orthorhombic KSn2Ge3 (space group Cmcm), (110) face | ML-r²SCAN | γ_surf: 0.44 J m-2
film of Cu3Au (111) on α-cristobalite-type SiO2 (111) | ML-r2SCAN+rVV10 with HSE06 band edges | Ec − EF at the interface: 4.91 eV
monoclinic Sr2Ti3O8 (space group C2/m) | ML-r²SCAN (remark: without LO-TO splitting) | highest Γ-point phonon frequency: 689 1/cm
rhombohedral CrNbC2 (space group R-3m), (10-11) face | an ML model of the study of adsorption in HSE06+D4 (starting from r2SCAN's structures) | S adsorption energy (HSE06+D4): -2.11 eV
rhombohedral LiPb (01-12)/hexagonal Ru (10-11) junction, lattice match 3 | ML-r2SCAN+rVV10 (remark: this method failed a lab check) | interfacial work of separation: 2.69 J m-2
monoclinic LiIn2Si2N5 (space group P21) | ML-r²SCAN | high-frequency relative permittivity: 5.02
orthorhombic Hf2MoO4(PO4)2 (space group Pbcn), migration of the Hf interstitial, ion charge: 2, path: the easiest | ML-r2SCAN on a learned potential's paths | migration energy barrier: 1.94 eV
tetragonal ordered YSn0.5Si0.5 (space group I4mm) | ML-r²SCAN | Drude plasma energy ħΩ_p: 3.18 eV
hexagonal NbPd6Rh (space group P63/mmc) | ML-r²SCAN | bulk modulus: 205 GPa
orthorhombic Ba5AlRh2O11 (space group Pnma) | ML-r²SCAN | shear modulus of elasticity: 43.1 GPa
triclinic Ba3YMg12Zr4O36 (space group P1) | ML-r²SCAN | hole effective mass mp*: 10.1 m_0
rhombohedral Ni12Zn5 (space group R3m) | ML-r²SCAN | predicted Eg: 0.00 eV